Neural-network predictions (not simulated directly).

According to ML-DFT-r2SCAN, orthorhombic W<sub>2</sub>FePd (Pmm2) has an elastic tensor component C<sub>13</sub> of 159 GPa.

According to ML-DFT-r2SCAN, hexagonal GdScZn<sub>4</sub> (P6/mmm) has an elastic tensor component C<sub>13</sub> of 39 GPa.

At the ML-r2SCAN+rVV10 level, orthorhombic Cs<sub>2</sub>IrOCl<sub>5</sub> (Cmcm) shows an elastic tensor component C<sub>13</sub> of 12 GPa.

According to ML-DFT-r2SCAN, orthorhombic MoMnRh (Imma) has an elastic tensor component C<sub>13</sub> of 146 GPa.

At the ML-r2SCAN+rVV10 level, TaTiS4 (Pm) shows an elastic tensor component C<sub>13</sub> of 11 GPa.

According to ML-DFT-r2SCAN, SrCrTeSe6 (C2) has an elastic tensor component C<sub>13</sub> of 22 GPa.

At the ML-DFT-r2SCAN level, trigonal Cu<sub>3</sub>Bi<sub>2</sub>Pd<sub>7</sub>Rh<sub>4</sub> (P3m1) shows an elastic tensor component C<sub>13</sub> of 116 GPa.

According to ML-DFT-r2SCAN, trigonal CaY<sub>2</sub>Se<sub>3</sub> (P-3m1) has an elastic tensor component C<sub>13</sub> of 53 GPa.

According to ML-DFT-r2SCAN, rhombohedral SmTi<sub>2</sub>Zn<sub>3</sub>Sn<sub>17</sub> (R-3m) has an elastic tensor component C<sub>13</sub> of 41 GPa.

At the ML-DFT-r2SCAN level, rhombohedral La<sub>6</sub>TeO<sub>12</sub> (R-3) shows an elastic tensor component C<sub>13</sub> of 89 GPa.

At the ML-DFT-r2SCAN level, orthorhombic CoN (Pmmn) shows an elastic tensor component C<sub>13</sub> of 95 GPa.

At the ML-r2SCAN+rVV10 level, Sr2Pm3TlZnGeTe6 (P2/m) shows an elastic tensor component C<sub>13</sub> of 29 GPa.